Machine-learning estimates, not calculations

surrogate r2SCAN+rVV10 run on P63/mmc Sr(0001) on P63/mmc Pt2Si3(0001) finished: work of separation = 2.24 J/m²
surrogate r2SCAN+rVV10 run on orthorhombic Nb2C(100) with a cubic Fe(100) overlayer finished: work of separation = 3.74 J/m²
surrogate r2SCAN+rVV10 run on ε-GaSe(0001) with a cubic BP(110) overlayer finished: work of separation = 0.3 J/m²
surrogate r2SCAN+rVV10 run on Ce(111)/GeO2(100) (rutile structure) interface (remark: this method failed a lab check: a work of adhesion's change between two substrates) finished: work of separation = 4.07 J/m²
surrogate r2SCAN+rVV10 run on orthorhombic BaBr2(101) with a body-centered tetragonal In(001) overlayer (remark: this method failed a lab check: work of separation) finished: work of separation = 0.28 J/m²
surrogate r2SCAN+rVV10 run on I4/mmm SrO2(001) on P2/c ScNbO4(110) finished: work of separation = 0.5 J/m²
surrogate r2SCAN+rVV10 run on bcc Cs(110) with a CsCl-type TmTl(111) overlayer finished: work of separation = 0.79 J/m²
surrogate r2SCAN+rVV10 run on tetragonal NbP(001) with a cubic Co2MnGa(100) overlayer finished: work of separation = 4.76 J/m²
surrogate r2SCAN+rVV10 run on Fm-3m Ni(100) on I4/mmm WSi2(110) finished: work of separation = 4.63 J/m²
surrogate r2SCAN+rVV10 run on orthorhombic ScAlN2(100) [wurtzite (11-20)] with a rhombohedral PdCoO2(0001) overlayer (remark: this method failed a lab check: work of separation) finished: work of separation = 3.35 J/m²
surrogate r2SCAN+rVV10 run on ferroelectric orthorhombic HfO2(100) with a trigonal Li2CeP2(0001) overlayer finished: work of separation = 0.98 J/m²
surrogate r2SCAN+rVV10 run on rhombohedral Sr3P2O8(01-15) with a tetragonal CoSn2(101) overlayer (remark: this method failed a lab check: work of separation) finished: work of separation = 0.58 J/m²